Machine-learning estimates, not calculations

tetragonal CdZnTe2 (100) [zincblende (110)]/rutile CoF2 (100) stack / ML-predicted r2SCAN+rVV10 / interface separation energy: 0.56 J/m^2
P63/mmc Lu(10-10) on P63/mmc NbSe2(0001) / ML-predicted r2SCAN+rVV10 / interface separation energy: 2.87 J/m^2
cubic CoSi2 (111)/orthorhombic Cr3C2 (001) stack / ML-predicted r2SCAN+rVV10 / interface separation energy: 3.88 J/m^2
R-3c Zr3O(11-23) on P6/mmm NbB2(0001) / ML-predicted r2SCAN+rVV10 / interface separation energy: 5.16 J/m^2